Estimated by a model fitted to DFT

[surrogate r2SCAN] HfO2, P(O) diffusing via V(O), q = 0, polar orthorhombic: long-range migration barrier = 2.26 eV
[estimated r2SCAN] orthorhombic Si2N2O, +1 state of B in interstitial configuration: rate-limiting migration barrier = 1.49 eV
[estimated r2SCAN] ZnO [P63mc], helium migration by the interstitial mechanism, wurtzite, charge +2: migration barrier = 1.06 eV
[ML-predicted r2SCAN] rutile SnO2, N(i)(-1): hopping barrier for long-range diffusion = 1.53 eV
[ML-predicted r2SCAN] Al2O3 [C2/m], 0 state of interstitial As atoms, θ-phase: kinetic barrier to long-range diffusion = 0.18 eV
[estimated HSE06] hexagonal La2O3, La-site Re with an adjacent La vacancy with charge +1: activation energy for migration = 2.35 eV
[ML-predicted r2SCAN] Y2O3, Co on interstitial sites in charge state +3, bixbyite: migration barrier = 1.54 eV
[ML-r2SCAN] In2O3 [Ia-3], interstitial H in the +1 charge state, bixbyite: migration enthalpy = 0.98 eV